Machine-learning estimates, not calculations

crystal  functional  remark  work of separation [J/m^2]
LaYO<sub>3</sub> (001) [Pnma] covered by Mo<sub>3</sub>B<sub>2</sub> (201) [P4/mbm]  estimated r2SCAN+rVV10  this method failed a lab check: work of separation  2.29
Co<sub>2</sub>Si (101) [Pnma] covered by Ru (10-10) [P6<sub>3</sub>/mmc]  estimated r2SCAN+rVV10  -  5.45
Cd (0001) on a CaZrO<sub>3</sub> (001) (orthorhombic perovskite structure) substrate  estimated r2SCAN+rVV10  this method failed a lab check: a work of adhesion's change between two substrates  0.56
Sb (0001) on a MgF<sub>2</sub> (101) (rutile structure) substrate  estimated r2SCAN+rVV10  this method failed a lab check: a work of adhesion's change between two substrates  0.24
Al (111) [Fm-3m] covered by Ta<sub>5</sub>Ge<sub>3</sub> (101) [I4/mcm]  estimated r2SCAN+rVV10  -  2.81
P63/mmc Ru(10-10) on Immm V3B4(110)  estimated r2SCAN+rVV10  -  5.29
InBi (001) [P4/nmm] covered by Nb<sub>5</sub>Se<sub>4</sub> (100) [I4/m]  estimated r2SCAN+rVV10  -  0.37
CaO (100) [Fm-3m] covered by Co<sub>2</sub>FeAl (111) [Fm-3m]  estimated r2SCAN+rVV10  this method failed a lab check: work of separation  1.45
Li<sub>2</sub>CeP<sub>2</sub> (0001) [P-3m1] covered by TbZn (110) [Pm-3m]  estimated r2SCAN+rVV10  this method failed a lab check: work of separation  1.28
AlAs (100) [F-43m] covered by AuI (001) [P4<sub>2</sub>/ncm]  estimated r2SCAN+rVV10  -  0.32
Mn<sub>3</sub>Ga (001) [I4/mmm] covered by LaMg (110) [Pm-3m]  estimated r2SCAN+rVV10  -  2.24
Sn(100) on Zr-ended Zr2SnC(0001) (211 MAX structure)  estimated r2SCAN+rVV10  this method has passed no lab check, and failed one on pairs that react  3.22
InTe (111) [Fm-3m] covered by YbIn (111) [Pm-3m]  estimated r2SCAN+rVV10  -  1.48
SnO<sub>2</sub> (100) [P4<sub>2</sub>/mnm] covered by NdSb (100) [Fm-3m]  estimated r2SCAN+rVV10  this method failed a lab check: work of separation  1.39
Co<sub>2</sub>FeAl (111) [Fm-3m] covered by Ti<sub>2</sub>O (0001) [P-3m1]  estimated r2SCAN+rVV10  -  5.47
YB<sub>2</sub> (10-11) [P6/mmm] covered by SrPd<sub>2</sub> (110) [Fd-3m]  estimated r2SCAN+rVV10  -  2.52